According to ML-r2SCAN with HSE06's shift, a-Ti0.54Ta0.37Pb0.09O2.095 (remark: a learned potential made the glass; this method failed a lab check) has a predicted Tauc gap energy ET of 4.07 eV. According to ML-r²SCAN, Co20Ge32Si48 glass (remark: a learned potential made the glass) has a per-atom formation energy of 0.13 eV atom⁻¹. According to ML-r²SCAN, Ru2TiGa [Fm-3m] has a formation energy of -0.67 eV atom⁻¹. According to ML-HSE06, the (100) surface of Rb2Nb3O5Cl7 [C2/c] (from the bulk band edges) has an ionisation energy of 7.73 eV. According to ML-r2SCAN+rVV10 with HSE06 band edges, W(110) on LiTaO3(10−10) (lithium niobate structure) has a Schottky barrier to the conduction band of 1.03 eV. According to ML-r2SCAN+rVV10, YScH2Br4 [P-6m2] has an electron band mass of 3.7 m_0. According to ML-r²SCAN, K2SrCeO4 [P2/m] has a mh* of 2.77 m_0. According to ML-r²SCAN, CaBi2Al2O7 [R32] has a shear modulus μ of 25.7 GPa. According to ML-LDA, YCuSi [I4_1md] has a shear modulus μ of 53 GPa. According to ML-DD-r2SCANH with spin-orbit coupling, InAu7O12 [Fdd2] has a predicted energy band gap of 2.46 eV. At the ML-r2SCAN+rVV10 level, the Ca(001)/B2O3(01−11) interface (remark: this method failed a lab check) shows a work of interfacial separation per unit area of 0.70 J/m². At the ML-r2SCAN+U level, La2CoPdO6 [P21] (remark: without LO-TO splitting) shows a highest Γ-point phonon frequency of 596 cm-1.